# Neural-network predictions (not calculations)

When monoclinic Rb₂AsS₃ (C2/m, monoclinic) (at a temperature of 300 K) is calculated with ML-r2SCAN, the kL (no isotope scattering) is 0.5 W/(m K).
When triclinic Al(SO₄)Cl (P1̄, triclinic) (at a temperature of 300 K) is calculated with ML-r2SCAN, the kL (no isotope scattering) is 6 W/(m K).
We ran ML-r2SCAN+rVV10 on tetragonal Cd₂SeTe (I4̄2d, tetragonal) (temperature: 300) and found that its average LTC at 300 K excluding isotope scattering, from r2SCAN Boltzmann transport calculations is 4 W/(m K).
We ran ML-r2SCAN+rVV10 on monoclinic Ba₂Sr₅B₄S₁₃ (C2/c, monoclinic) and found that its average LTC at 300 K excluding isotope scattering, from r2SCAN Boltzmann transport calculations is 0.8 W/(m K).